BaSn<sub>3</sub>O<sub>4</sub> (barium tin oxide) (#190) by ML-r2SCAN, quasi-harmonic to first order -> r²SCAN orientation-averaged coefficient of linear thermal expansion at room temperature 15.4 ppm/°C
K<sub>2</sub>Rb<sub>3</sub>BaPu<sub>2</sub>O<sub>9</sub> (#57) by ML-r2SCAN, quasi-harmonic to first order -> r²SCAN orientation-averaged coefficient of linear thermal expansion at room temperature 16.8 ppm/°C
Ta<sub>2</sub>NiSbOsRh (#19) by ML-r²SCAN -> direction-averaged coefficient of linear thermal expansion (CLTE) at room temperature 6.8 ppm/°C
Mn2Al6FeGe3 (P42/mnm) by ML-r2SCAN, quasi-harmonic to first order -> r²SCAN orientation-averaged coefficient of linear thermal expansion at room temperature 13.1 ppm/°C
MnSn (Amm2) by ML-r²SCAN -> direction-averaged coefficient of linear thermal expansion (CLTE) at room temperature 19.7 ppm/°C
CaAs<sub>2</sub> (calcium arsenide) (#62) by ML-r2SCAN, quasi-harmonic to first order -> r²SCAN orientation-averaged coefficient of linear thermal expansion at room temperature 16.6 ppm/°C
Be<sub>2</sub>V<sub>2</sub>O<sub>7</sub> (beryllium vanadium oxide) (#15) by ML-r²SCAN -> direction-averaged coefficient of linear thermal expansion (CLTE) at room temperature 3.6 ppm/°C
NiTi<sub>11</sub>O<sub>24</sub> (nickel titanium oxide) (#12) by ML-r2SCAN+U -> direction-averaged coefficient of linear thermal expansion (CLTE) at room temperature 7.0 ppm/°C